Crystal & Functional & Remark & Electron Schottky barrier [eV] \\
\hline
MoSi$_2$(101) deposited on hexagonal CdSe(10-10) & ML-r²SCAN+rVV10 with HSE06 band edges & this method failed a lab check & -0.1 \\
TiAl(001) deposited on SnSe(100) (Pnma) & ML-r²SCAN+rVV10 with HSE06 band edges & this method failed a lab check & 0.0 \\
Ti$_9$Se$_2$(010) deposited on BaBr$_2$(100) & ML-r²SCAN+rVV10 with HSE06 band edges & this method failed a lab check & 1.3 \\
Fm-3m Ag(110) on P212121 ZnO2H2(001), fit 2 & ML-r²SCAN+rVV10 with HSE06 band edges & this method failed a lab check & 1.8 \\
FeAl$_3$Si$_2$(001) deposited on Na$_3$PaF$_8$(001) & ML-r²SCAN+rVV10 with HSE06 band edges & this method failed a lab check & 0.6 \\
Ru(10-11) deposited on CaO(100), coincidence cell 2 & ML-r²SCAN+rVV10 with HSE06 band edges & this method failed a lab check & 2.5 \\
Al(110) deposited on SrTiO$_3$(100) & ML-r²SCAN+rVV10 with HSE06 band edges & this method failed a lab check & 0.2 \\
Fm-3m InTe(100) on C2/c LaNbO4(010) & ML-r²SCAN+rVV10 with HSE06 band edges & this method failed a lab check & 1.5 \\